Estimated by a model fitted to DFT

With ML-r2SCAN+rVV10, we obtain for P63/mmc Tc(10-10) on R-3m KDyS2(10-14) (remark: this method failed a lab check: work of separation) a W_sep of 1.62 J/m^2. With ML-r2SCAN+rVV10, we obtain for the P63/mmc Cr2AlC(0001)/Fm-3m PbS(111) interface (remark: this method failed a lab check: work of separation) a W_sep of 1.31 J/m^2. With ML-r2SCAN+rVV10, we obtain for the Pnma PdGe(111)/P-3m1 PtTe2(0001) interface a W_sep of 1.1 J/m^2. With ML-r2SCAN+rVV10, we obtain for Ir(111)/OsO2(101) (remark: this method has passed no lab check, and failed one on pairs that react) a W_sep of 2.53 J/m^2. Calculations on P-4m2 InGaSb2(100) [zincblende (110)] on Fddd SrN6(001) with ML-r2SCAN+rVV10 yield a W_sep of 0.33 J/m^2. Calculations on the Pm-3n W(111)/Pnma PtSi(100) interface with ML-r2SCAN+rVV10 yield a W_sep of 5.37 J/m^2. With ML-r2SCAN+rVV10, we obtain for the Imm2 SrSi6N8(100)/Fm-3m CaO(100) interface a W_sep of 1.5 J/m^2. Calculations on the Cmcm InI(010)/F-43m CdTe(110) interface with ML-r2SCAN+rVV10 yield a W_sep of 0.25 J/m^2. Calculations on the P63mc CdS(11-20)/Fm-3m YN(100) interface with ML-r2SCAN+rVV10 yield a W_sep of 0.71 J/m^2. Calculations on Li(110) on BeO(11−20) (wurtzite structure) with ML-r2SCAN+rVV10 (remark: this method failed a lab check: a work of adhesion's change between two substrates) yield a W_sep of 0.76 J/m^2. Calculations on the Fm-3m Au(100)/Pnma YCuS2(100) interface with ML-r2SCAN+rVV10 (remark: this method failed a lab check: work of separation) yield a W_sep of 1.03 J/m^2. Calculations on the Pm-3m TiRu(100)/P4/mmm MnIr(112) interface with ML-r2SCAN+rVV10 yield a W_sep of 4.77 J/m^2. With ML-r2SCAN+rVV10, we obtain for the P4/nmm CaHI(001)/P42/mnm MgSb2O6(001) interface a W_sep of 0.35 J/m^2. Calculations on Fm-3m Cu(111) on Pm-3m VTc(100) with ML-r2SCAN+rVV10 yield a W_sep of 3.68 J/m^2. With ML-r2SCAN+rVV10, we obtain for the Cmcm Hf3AlN(001)/Fm-3m Mg2Si(110) interface (remark: this method failed a lab check: work of separation) a W_sep of 2.06 J/m^2. Calculations on the Fd-3m MgCu2(100)/Fm-3m VH2(111) interface with ML-r2SCAN+rVV10 yield a W_sep of 2.08 J/m^2.